Surrogate-model predictions

C15 LuIr₂(111)/cubic ytterbium(100) stack
functional: surrogate r²SCAN+rVV10
W_sep: 3.07 J/m²

P4/mmm TiAl(001) on Immm V3B4(001)
functional: surrogate r²SCAN+rVV10
W_sep: 4.82 J/m²

cubic potassium zinc fluoride (110)/cubic calcium selenide (100) stack
functional: surrogate r²SCAN+rVV10
W_sep: 0.82 J/m²

cubic titanium carbide (100)/C15 MgCu₂(100) stack
functional: surrogate r²SCAN+rVV10
W_sep: 2.51 J/m²

Fm-3m LaMg3(110) on Pm-3n Nb3Sn(110)
functional: surrogate r²SCAN+rVV10
W_sep: 2.85 J/m²

rhombohedral lanthanum aluminate (11-20)/half-Heusler YNiSb(110) stack
functional: surrogate r²SCAN+rVV10
W_sep: 1.27 J/m²

FeB-type zirconium monogermanide (001)/fcc actinium(100) stack
functional: surrogate r²SCAN+rVV10
W_sep: 2.07 J/m²

tetragonal thallium monoselenide (100)/rhombohedral RbSmO₂(10-14) stack
functional: surrogate r²SCAN+rVV10
W_sep: 0.74 J/m²

ZrSi2-type hafnium digermanide (021)/orthorhombic Pd₃Te₂(010) stack
functional: surrogate r²SCAN+rVV10
W_sep: 1.97 J/m²

hexagonal Mo₂GaC(0001)/tetragonal InGaSb₂(100) [zincblende (110)] stack
functional: surrogate r²SCAN+rVV10
remark: this method failed a lab check: work of separation
W_sep: 2.75 J/m²

AuCu3-type TmIn₃(100)/hexagonal nickel antimonide (10-11) stack
functional: surrogate r²SCAN+rVV10
W_sep: 2.39 J/m²

rhombohedral arsenic(0001)/cubic zirconium nitride (100) stack
functional: surrogate r²SCAN+rVV10
W_sep: 1.25 J/m²

Pm-3m KMgH3(110) on Fm-3m NaBr(100)
functional: surrogate r²SCAN+rVV10
W_sep: 0.41 J/m²

P63mc MoN(11-20) on I4/mcm Pt3Ge(101)
functional: surrogate r²SCAN+rVV10
W_sep: 3.21 J/m²

perovskite gadolinium scandate (001)/hexagonal silicon nitride (10-10) stack
functional: surrogate r²SCAN+rVV10
W_sep: 2.84 J/m²

fluorite-type praseodymium dihydride (111)/rhombohedral bismuth(01-12) stack
functional: surrogate r²SCAN+rVV10
W_sep: 1.07 J/m²

Fm-3m Pt(110) on P-6m2 ZrTe(10-10)
functional: surrogate r²SCAN+rVV10
W_sep: 2.32 J/m²

cubic YZn(110)/Pu2C3-type yttrium sesquicarbide (110) stack
functional: surrogate r²SCAN+rVV10
W_sep: 2.06 J/m²

orthorhombic Ir₃Si₄(100)/hexagonal gallium nitride (11-20) stack
functional: surrogate r²SCAN+rVV10
remark: this method failed a lab check: work of separation
W_sep: 2.76 J/m²

trigonal nickel ditelluride (0001)/rhombohedral PdCoO₂(01-12) stack
functional: surrogate r²SCAN+rVV10
W_sep: 0.96 J/m²

tetragonal BST50(110) [perovskite (100)]/cubic cesium lead chloride (100) stack
functional: surrogate r²SCAN+rVV10
W_sep: 1.17 J/m²

Fm-3m Al(111) on Pm-3m LaPb3(100)
functional: surrogate r²SCAN+rVV10
W_sep: 1.53 J/m²

orthorhombic ZrPtGe(001)/orthorhombic Pt₃Ge₂(101) stack
functional: surrogate r²SCAN+rVV10
W_sep: 2.69 J/m²

P63/mmc Ti3SiC2(0001) on Cmcm CaPtO3(110)
functional: surrogate r²SCAN+rVV10
remark: this method failed a lab check: work of separation
W_sep: 7.3 J/m²

cubic zinc sulfide (110)/monoclinic barium bismuthate (111) stack
functional: surrogate r²SCAN+rVV10
W_sep: 0.78 J/m²

cubic cadmium telluride (100)/chalcopyrite silver aluminum telluride (101) stack
functional: surrogate r²SCAN+rVV10
W_sep: 0.46 J/m²

beryllium(0001) bonded to Ti-ended titanium aluminum carbide 312 (0001) (312 MAX type)
functional: surrogate r²SCAN+rVV10
remark: this method has passed no lab check, and failed one on pairs that react
W_sep: 4.28 J/m²

triclinic Nb₂Se₉(010)/hexagonal indium nitride (11-20) stack
functional: surrogate r²SCAN+rVV10
W_sep: 1.01 J/m²

R3m NiS(11-20) on Fm-3m PbF2(111)
functional: surrogate r²SCAN+rVV10
remark: this method failed a lab check: work of separation
W_sep: 0.54 J/m²

antifluorite lithium oxide (111)/orthorhombic Ca₃AsN(110) stack
functional: surrogate r²SCAN+rVV10
W_sep: 0.72 J/m²

Ru(0001) on C-ended Ti3AlC(111) (antiperovskite structure)
functional: surrogate r²SCAN+rVV10
remark: this method has passed no lab check, and failed one on pairs that react
W_sep: 5.25 J/m²

I4/mmm TaNi2(001) on Cmcm CaAg(111)
functional: surrogate r²SCAN+rVV10
W_sep: 2.64 J/m²